Estimated by a model fitted to DFT

ML-r2SCAN+rVV10 predicts that the Sr (001)/LiYF4 (112) interface (remark: this method failed a lab check: a work of adhesion's change between two substrates) has a work of separation of 0.46 J/m2.
ML-r2SCAN+rVV10 predicts that C2/m TaSb2(10-1) on Fd-3m HfMo2(100) has a work of separation of 2.97 J/m2.
ML-r2SCAN+rVV10 gives a film of NbIr (110) on SnO (001) (remark: this method failed a lab check: work of separation) a work of separation of 1.82 J/m2.
ML-r2SCAN+rVV10 predicts that a film of HfRu (110) on IrO2 (100) has a work of separation of 5.23 J/m2.
ML-r2SCAN+rVV10 predicts that a film of TaP (001) on CuAu (110) has a work of separation of 3.95 J/m2.
ML-r2SCAN+rVV10 gives Fd-3m MgCu2(110) on Pm-3m MgAu(100) a work of separation of 2.64 J/m2.
ML-r2SCAN+rVV10 gives a film of ScGe2 (021) on Na (110) a work of separation of 1.28 J/m2.
ML-r2SCAN+rVV10 gives a film of Mo3Si (110) on Ca4Bi2O (001) (remark: this method failed a lab check: work of separation) a work of separation of 1.58 J/m2.
ML-r2SCAN+rVV10 gives P-3m1 Ni2In3(0001) on P21/m ZrSe3(001) (remark: this method failed a lab check: work of separation) a work of separation of 0.78 J/m2.
ML-r2SCAN+rVV10 predicts that Pnma PdGe(011) on P4/mmm FePt(101) has a work of separation of 2.51 J/m2.
ML-r2SCAN+rVV10 predicts that P4/mmm MnAl(201) on Pnma LaAsTe(001) (remark: this method failed a lab check: work of separation) has a work of separation of 1.5 J/m2.
ML-r2SCAN+rVV10 predicts that the Li (110)/BaSO4 (100) interface (remark: this method failed a lab check: a work of adhesion's change between two substrates) has a work of separation of 0.96 J/m2.